Formula	Method	Interface spacing [Å]
RuAl(110) on Al2O3(0001) (corundum structure)	ML-r²SCAN+rVV10	2.06
Zn(0001)/IrSi(010) stack	ML-r²SCAN+rVV10	1.97
Fe(110) on LaScO3(001) (orthorhombic perovskite structure)	ML-r²SCAN+rVV10	1.54
Cu3Au(111)/ZrN(001) stack	ML-r²SCAN+rVV10	2.53
RuAl(110)/Si-terminated V3Si(111) stack	ML-r²SCAN+rVV10	1.69
Sb(0001)/V-terminated V2AlC(0001) stack	ML-r²SCAN+rVV10	2.26
Fe(110)/Sr-terminated SrZrO3(101) stack	ML-r²SCAN+rVV10	2.45
Rh(111)/Ta3N5(011) stack	ML-r²SCAN+rVV10	1.22